Surrogate-model predictions

crystal, symmetry, system, theory, remark, result
alpha-alumina, "R-3c, No. 167", vacancy-tin pair (V_O–Sn_Al), ML-HSE06, shallow levels aren't counted, ε(-/0) − Ev 6.2 eV
ferroelectric orthorhombic hafnium oxide, -, copper-iodine pair (Cu_i–I_O), ML-HSE06, shallow levels aren't counted, ε(0/2+) − Ev 4.63 eV
4H-silicon carbide, -, fluorine-germanium pair (F_i–Ge_C), estimated HSE06, shallow levels aren't counted, ε(-/0) − Ev 1.07 eV